1. Ca2CdFe6As3O12 [C2/c, monoclinic]: ML-r²SCAN+U formation enthalpy -1.65 eV per atom
2. Si4CN4 [P21, monoclinic]: ML-r2SCAN meta-GGA formation enthalpy -1.03 eV per atom
3. Yb3B6Os5Pt4 [Pm, monoclinic]: ML-DFT (PBEsol) formation enthalpy -0.51 eV per atom
4. Cs4In3I8Cl3F4 [P1, triclinic]: ML-r²SCAN+rVV10 formation enthalpy -1.63 eV per atom
5. BeSiSbP [C222, orthorhombic]: ML-r²SCAN+rVV10 formation enthalpy -0.14 eV per atom
6. Sr3CuPtO6 [C2/c]: ML-r2SCAN meta-GGA formation enthalpy -2.10 eV per atom
7. CuNiMnAl [F-43m, cubic]: ML-r2SCAN meta-GGA formation enthalpy -0.33 eV per atom
8. Mg3In6SnGe2 [Cmc21, orthorhombic]: ML-r2SCAN meta-GGA formation enthalpy -0.02 eV per atom
9. Ba3HfO5 [P63/mmc]: ML-r2SCAN meta-GGA formation enthalpy -3.14 eV per atom
10. Y18MgMo5O36 [P3, trigonal]: ML-r²SCAN+U formation enthalpy -3.44 eV per atom
11. ZnZrN [I4/mmm, tetragonal]: ML-r2SCAN meta-GGA formation enthalpy -1.12 eV per atom
12. La3Co4Ge4 [Immm, orthorhombic]: ML-r2SCAN meta-GGA formation enthalpy -0.50 eV per atom